Surrogate-model predictions

compound; theory; remark; result
Re(0001)/Nb-terminated Nb2AlC(0001) (211 MAX structure) interface; ML-estimated r2SCAN+rVV10; this method has passed no lab check, and failed one on pairs that react; separation work 5.5 J/m2
F-43m AlSb(100) on Fm-3m CsF(100); ML-estimated r2SCAN+rVV10; -; ideal work of separation (W_sep) 0.77 J/m2
I4/mcm Ta5Si3(101) on Pmmn Cu3Sn(100); ML-estimated r2SCAN+rVV10; -; ideal work of separation (W_sep) 3.15 J/m2
orthorhombic Cu2GeTe3(101)/hexagonal YGa2(11-20); ML-estimated r2SCAN+rVV10; -; ideal work of separation (W_sep) 1.69 J/m2
tetragonal FePt(101)/TiO2(110) (P42/mnm); ML-estimated r2SCAN+rVV10; this method failed a lab check: work of separation; ideal work of separation (W_sep) 0.94 J/m2
orthorhombic IrGe(011)/hexagonal Ti(10-11); ML-estimated r2SCAN+rVV10; -; ideal work of separation (W_sep) 4.5 J/m2
hexagonal ScTe(10-10)/rhombohedral RbLuSe2(0001); ML-estimated r2SCAN+rVV10; this method failed a lab check: work of separation; ideal work of separation (W_sep) 0.18 J/m2
Fm-3m Au(110) on F-43m InAs(100); ML-estimated r2SCAN+rVV10; this method failed a lab check: work of separation; ideal work of separation (W_sep) 1.52 J/m2
Pnma LaBO3(100) on Pnma NdBO3(100); ML-estimated r2SCAN+rVV10; -; ideal work of separation (W_sep) 2.1 J/m2
cubic LaS(100)/cubic YZn(110); ML-estimated r2SCAN+rVV10; -; ideal work of separation (W_sep) 1.25 J/m2
Pnma Ru4Si3(010) on P-6m2 WC(11-20); ML-estimated r2SCAN+rVV10; -; ideal work of separation (W_sep) 4.04 J/m2
CsCl-type TbMg(111)/WC-type ZrTe(10-10); ML-estimated r2SCAN+rVV10; -; ideal work of separation (W_sep) 1.73 J/m2
hexagonal Zr(10-11)/hexagonal Zr3Al3C5(0001); ML-estimated r2SCAN+rVV10; -; ideal work of separation (W_sep) 3.84 J/m2
P-6m2 WN(0001) on P63/mmc V2AlC(0001); ML-estimated r2SCAN+rVV10; -; ideal work of separation (W_sep) 7.25 J/m2
P6/mmm FeSn(10-10) on Im-3m Na(100); ML-estimated r2SCAN+rVV10; -; ideal work of separation (W_sep) 1.21 J/m2
P21/m ZrTe3(001) on F-43m NiMnSb(100); ML-estimated r2SCAN+rVV10; -; ideal work of separation (W_sep) 1.55 J/m2
P6/mmm ThNi2(10-11) on Pnma Nb2C(100); ML-estimated r2SCAN+rVV10; -; ideal work of separation (W_sep) 3.73 J/m2
orthorhombic IrSi(101)/fcc Cu(100); ML-estimated r2SCAN+rVV10; -; ideal work of separation (W_sep) 3.24 J/m2
cubic Pd3Sn(111)/wurtzite-derived Zn2PN3(100); ML-estimated r2SCAN+rVV10; this method failed a lab check: work of separation; ideal work of separation (W_sep) 1.43 J/m2
orthorhombic BaI2(101)/orthorhombic Gd3GaO6(110); ML-estimated r2SCAN+rVV10; -; ideal work of separation (W_sep) 0.7 J/m2
tetragonal V8N(110)/face-centered cubic Pd(100); ML-estimated r2SCAN+rVV10; -; ideal work of separation (W_sep) 5.49 J/m2
hexagonal Zr(0001)/L12 ScRh3(110); ML-estimated r2SCAN+rVV10; -; ideal work of separation (W_sep) 5.19 J/m2
rhombohedral PdCoO2(01-12)/tetragonal ZrSiS(001); ML-estimated r2SCAN+rVV10; -; ideal work of separation (W_sep) 0.74 J/m2
RuAl(110)/HfN(110) (rock salt structure) interface; ML-estimated r2SCAN+rVV10; this method has passed no lab check, and failed one on pairs that react; separation work 3.75 J/m2